Estimates, from a fitted model

Columns: ML-estimated Debye characteristic temperature [K]; ML-estimated formation enthalpy [eV/atom]
Rh2TeH12C3N2O8 = 260, -0.78
V3P2 = 540, -0.9
Ca3CdNi2P4 = 340, -0.9
Pb0.8Sn0.2Se0.6Te0.4 = 180, -0.42
HoSiCu2 = 340, -0.54
Pr(PZn)2 = 340, -0.9
Rb2Os2O7 = 230, -1.4
NdDyIn5Co = 240, -0.49
CoV0.06Cr1.94O4 = 570, -2.1
Na3AuSe2 = 180, -1.0
EuTe3 = 160, -1.0
SrRhO (No. 62) = 330, -1.7
Mo5P1.65Pd1.35 = 360, -0.32
LaSn4As12 = 250, -0.25
Ru2SrZr2 = 250, -0.34
ScAsRh = 290, -1.2
Ca3Re7 = 260, 0.05
Fe2.92Si1.02Te1.4Se0.6 = 240, -0.25
TmGa2Mn2 = 310, -0.42
AuIO = 140, -0.11
Rb2Pd2.4Co0.6Se4 = 150, -0.75
NbTaTiVHg (No. 229) = 250, -0.08
YGe5Co = 340, -0.40
KYNiN = 280, -0.72
LaPt3Se = 210, -1.0
SrAs3Pd = 250, -0.70
SmCd2Rh4 = 270, -0.39
YAlIr = 260, -0.9
Ir3Si2Tm (No. 191) = 350, -0.9
HfAl20Fe2 (No. 227) = 490, -0.19
Mo0.8Zr0.2Si2 = 690, -0.47
Ho2Ni0.855Co0.095Si2.95 = 400, -0.9